Machine-learning estimates

With ML-r2SCAN shifted to the HSE06 gap, we obtain for KSCl2F [P2_1/m] a Abbe number of 12.0.

With ML-r2SCAN+rVV10 shifted to the HSE06 gap, we obtain for Al2MgSe4 [I-4] a Abbe number of 17.6.

With ML-r2SCAN shifted to the HSE06 gap, we obtain for Rb2KAlH6 [Fm-3m] a Abbe number of 27.5.

Calculations on NiNa2F4 [P2_1/c] with ML-r2SCAN shifted to the HSE06 gap yield a Abbe number of 81.

Calculations on C10H10Br2N2O3 [P-1] with ML-r2SCAN+rVV10 shifted to the HSE06 gap yield a Abbe number of 22.4.

With ML-r2SCAN shifted to the HSE06 gap + spin-orbit coupling, we obtain for Rb3Na6Zr3Sb2O3F21 [I4mm] a Abbe number of 38.5.

With ML-r2SCAN shifted to the HSE06 gap, we obtain for langasite-type Zn3La3Ge2SbO14 a Abbe number of 44.7.

With ML-r2SCAN+U shifted to the HSE06 gap, we obtain for Fe(InH3)2PO4 [P21/c] a Abbe number of 9.6.

Calculations on NaGaBr4 [Pmc21] with ML-r2SCAN+rVV10 shifted to the HSE06 gap yield a Abbe number of 30.6.

With ML-r2SCAN+rVV10 shifted to the HSE06 gap, we obtain for Ca3Tl2Br8 [C2/m] a Abbe number of 25.5.

With ML-r2SCAN+rVV10 shifted to the HSE06 gap, we obtain for CaB2Br2Cl6 [P-3] a Abbe number of 44.1.

Calculations on PbF2 [P63mc] with ML-r2SCAN+rVV10 shifted to the HSE06 gap yield a Abbe number of 34.9.

With ML-r2SCAN+rVV10 shifted to the HSE06 gap, we obtain for C4H8F2GeO2 [P2_12_12_1] a Abbe number of 57.7.

Calculations on Cd3O6S [P-1] with ML-r2SCAN shifted to the HSE06 gap yield a Abbe number of 33.0.

Calculations on Tb15GdTePb2O30 [P-1] with ML-r2SCAN shifted to the HSE06 gap yield a Abbe number of 20.0.

With ML-r2SCAN+rVV10 shifted to the HSE06 gap, we obtain for C12H8Br2O2S [Pmc21] a Abbe number of 18.8.

With ML-r2SCAN+U shifted to the HSE06 gap, we obtain for V2SiN2F8 [P-1] a Abbe number of 16.6.

Calculations on SrCa(O2)2 [R-3] with ML-r2SCAN shifted to the HSE06 gap yield a Abbe number of 52.1.

Calculations on BiHo3S6 [Ia-3] with ML-r2SCAN shifted to the HSE06 gap yield a Abbe number of 9.4.

Calculations on ZnCdP2O7 [P-1] with ML-r2SCAN shifted to the HSE06 gap yield a Abbe number of 69.

With ML-r2SCAN shifted to the HSE06 gap, we obtain for AlGaMgF6 [P312] a Abbe number of 36.9.

Calculations on NpKP2S6 [I4_1/a] with ML-r2SCAN shifted to the HSE06 gap yield a Abbe number of 19.1.

Calculations on C15H15FN4O2Cr2 [P-1] with ML-r2SCAN+rVV10 shifted to the HSE06 gap yield a Abbe number of 16.9.

With ML-r2SCAN+U shifted to the HSE06 gap, we obtain for TiVO5H [Cc] a Abbe number of 17.5.